# Approximate values from a learned model (not simulated directly)

Sc<sub>3</sub>InGa<sub>2</sub> in P4/mmm, #123 by ML-DFT (r2SCAN) -> mean sound speed 3.11 km/s